Machine-learning estimates, not calculations

surrogate DFT-HSE06 gives interstitial Ge (Ge_i) diffusion in bixbyite Sc2O3 (2+ charge state) a migration barrier of 1.68 eV.